Recall: the ML-estimated refractive index n of Sn0.92Ti0.08O2 is 2.08.